Output of a DFT surrogate for known or invented materials (not calculations):

Q: What does ML-DFT (r2SCAN) give for amorphous Si0.67Al0.33O0.469N0.911 (remark: a learned potential made the glass)?
A: The static dielectric constant is 8.3.